Machine-learning estimates, not calculations

a film of WC (10-11) on Zr2Ni (211) was studied in surrogate r2SCAN+rVV10, where its separation work equals 4.4 J m⁻².

a film of Ni3P (110) on Ag (100) was studied in surrogate r2SCAN+rVV10, where its separation work equals 2.1 J m⁻².

Within surrogate r2SCAN+rVV10, Na (110) on top of ZrO2 (001) (baddeleyite structure) (remark: this method failed a lab check: a work of adhesion's change between two substrates) is found to have an ideal work of separation (W_sep) of 0.8 J m⁻².

Within surrogate r2SCAN+rVV10, Pt3Sn (111) on top of TaN-terminated Ta2N (−12−11) (ε-Fe2N structure) (remark: this method has passed no lab check, and failed one on pairs that react) is found to have an ideal work of separation (W_sep) of 3.9 J m⁻².

a film of CaPtF6 (01-12) on LiCoO2 (0001) was studied in surrogate r2SCAN+rVV10, where its separation work equals 1.2 J m⁻².

V(110) on NiSi(111) (MnP structure) was studied in surrogate r2SCAN+rVV10 (remark: this method has passed no lab check, and failed one on pairs that react), where its ideal work of separation (W_sep) equals 4.6 J m⁻².

Within surrogate r2SCAN+rVV10, a film of V2B3 (010) on Sr4P2O (101) (remark: this method failed a lab check: work of separation) is found to have a separation work of 1.4 J m⁻².

Within surrogate r2SCAN+rVV10, Cmce CoGe2(110) on P-6m2 WN(10-10) is found to have a separation work of 1.8 J m⁻².

a film of Ti2AlN (0001) on Th (100) was studied in surrogate r2SCAN+rVV10, where its separation work equals 3.1 J m⁻².

a film of Fe (110) on KPrTe2 (10-14) was studied in surrogate r2SCAN+rVV10 (remark: this method failed a lab check: work of separation), where its separation work equals 1.5 J m⁻².

Within surrogate r2SCAN+rVV10, Fm-3m Cu(100) on Pnnm RuP2(001) (remark: this method failed a lab check: work of separation) is found to have a separation work of 2.7 J m⁻².

Immm Ti3B4(001) on P6/mmm YGa2(10-11) was studied in surrogate r2SCAN+rVV10, where its separation work equals 2.4 J m⁻².

Within surrogate r2SCAN+rVV10, a film of ZrN (100) on CuAlS2 (101) (remark: this method failed a lab check: work of separation) is found to have a separation work of 1.2 J m⁻².

Within surrogate r2SCAN+rVV10, a film of Sm2O2Se (01-11) on AgLaOS (001) is found to have a separation work of 0.8 J m⁻².

a film of TbZn (110) on Pt (100) was studied in surrogate r2SCAN+rVV10, where its separation work equals 4.8 J m⁻².

a film of YZn (110) on KTbS2 (10-14) was studied in surrogate r2SCAN+rVV10 (remark: this method failed a lab check: work of separation), where its separation work equals 1.3 J m⁻².

Sr(111) on Ta2O5(111) (B-type pentoxide structure) was studied in surrogate r2SCAN+rVV10 (remark: this method failed a lab check: a work of adhesion's change between two substrates), where its ideal work of separation (W_sep) equals 1.6 J m⁻².

Within surrogate r2SCAN+rVV10, a film of Ta2Ni (110) on SrMg (110) is found to have a separation work of 2.5 J m⁻².

I41/a SrMoO4(001) on C2/c Bi2Ti4O11(100) was studied in surrogate r2SCAN+rVV10, where its separation work equals 0.3 J m⁻².

Within surrogate r2SCAN+rVV10, a film of Cs (110) on Pd3S (001) is found to have a separation work of 1.3 J m⁻².

Cmce CoGe2(201) on P4/mmm PdHg(110) was studied in surrogate r2SCAN+rVV10, where its separation work equals 2 J m⁻².

Within surrogate r2SCAN+rVV10, a film of CoAl (110) on CaB2O4 (001) (remark: this method failed a lab check: work of separation) is found to have a separation work of 0.6 J m⁻².

Within surrogate r2SCAN+rVV10, a film of AlGaAs2 (100) [zincblende (110)] on SrHCl (001) is found to have a separation work of 0.2 J m⁻².

Fd-3m YNi2(110) on Pbam Ti9Se2(100) was studied in surrogate r2SCAN+rVV10, where its separation work equals 3.9 J m⁻².

Within surrogate r2SCAN+rVV10, a film of Sr (0001) on Ni2Ge (101) is found to have a separation work of 2.1 J m⁻².

Within surrogate r2SCAN+rVV10, a film of Ti2N (111) on CrSBr (001) (remark: this method failed a lab check: work of separation) is found to have a separation work of 0.8 J m⁻².

a film of AlN (11-20) on NdN (100) was studied in surrogate r2SCAN+rVV10, where its separation work equals 2.4 J m⁻².

Pnma GeS(100) on Pn-3m Cu2O(110) was studied in surrogate r2SCAN+rVV10, where its separation work equals 1.3 J m⁻².

a film of Pt2Ge3 (201) on Mo (110) was studied in surrogate r2SCAN+rVV10, where its separation work equals 3.9 J m⁻².

a film of TiAl3 (112) on Pt3Si (10-1) was studied in surrogate r2SCAN+rVV10, where its separation work equals 3.6 J m⁻².

Within surrogate r2SCAN+rVV10, a film of Pd3Te2 (021) on tetragonal HfO2 (001) (remark: this method failed a lab check: work of separation) is found to have a separation work of 0.4 J m⁻².

a film of MgAu (111) on Co2FeSi (100) was studied in surrogate r2SCAN+rVV10, where its separation work equals 2.5 J m⁻².